Estimates for ideal, clean interfaces

estimated r2SCAN+rVV10 run on rhombohedral IrF3(0001)/rhombohedral NiBr2(0001) interface finished: work of interfacial separation = 0.27 J/m²
estimated r2SCAN+rVV10 run on bcc Mo(110)/cubic ZrO2(110) interface (remark: this method failed a lab check: work of separation) finished: work of interfacial separation = 2 J/m²
estimated r2SCAN+rVV10 run on rhombohedral PtTe(0001)/cubic PtP2(100) interface (remark: this method failed a lab check: work of separation) finished: work of interfacial separation = 0.83 J/m²
estimated r2SCAN+rVV10 run on Pnma SrZrO3(001) on Pnma SrSnO3(001) finished: work of interfacial separation = 3.28 J/m²